Properties predicted by machine learning for materials that may not exist

Compound  Space group  Method  Maximum thickness-mode electromechanical coupling coefficient k_t² [%]
Cu3Sc4V6O24 (copper scandium vanadium oxide)  P1  ML-r2SCAN+U and HSE06  0.43
Ra2HfTiO6 (radium hafnium titanium oxide)  P4mm  ML-r²SCAN  6.45
Ge3PtOF6  P2_12_12_1  ML-r²SCAN  1.00
BaAg2SiTeS3  P1  ML-r2SCAN+rVV10 and r2SCAN  2.99
Ag2HgSnS4 (silver mercury tin sulfide)  Pc  ML-r2SCAN+rVV10 and r2SCAN  2.88
AgZn2GaO4 (silver zinc gallium oxide)  I-42m  ML-r²SCAN  2.79
Na2LiSc2BP4Se14  Fdd2  ML-r²SCAN  0.91
MnF4  Fdd2  ML-r2SCAN and HSE06  2.97
Cd2B2O5  P2_12_12_1  ML-r²SCAN  0.20
huntite-type HoAl3(BO3)4  -  ML-r²SCAN  2.41
Ca2CdAs2 (calcium cadmium arsenide)  Cmc2_1  ML-r2SCAN+rVV10 and r2SCAN  7.28
AgInSeS  Cc  ML-r2SCAN+rVV10 and r2SCAN  1.88
Cs3NbS4  I-43m  ML-r2SCAN+rVV10 and r2SCAN  1.63
RbLaCoWO6  P2_1  ML-r2SCAN+U and HSE06  0.53
Ca2GdGaO5 (calcium gadolinium gallium oxide)  Cmc2_1  ML-r²SCAN  1.65
Ba4Sn3O10 (barium tin oxide)  P1  ML-r²SCAN  1.05
Ti3Ni4Sb6As2O22  Fmm2  ML-r²SCAN  2.37
RbFe(HPO4)F2  C2221  ML-r2SCAN+U and HSE06  0.00
Ca3SiO5  R3m  ML-r²SCAN  1.86
Sc4CO4  Cmc2_1  ML-r²SCAN  1.77
MgCa2CdSe4 (magnesium calcium cadmium selenide)  I-42m  ML-r2SCAN+rVV10 and r2SCAN  5.24
Li2Si2O5  Ccc2  ML-r²SCAN  5.65
Zn3SiO5  R3m  ML-r²SCAN  1.81
In5Cu2Ag2SbS12  I-42m  ML-r²SCAN  0.51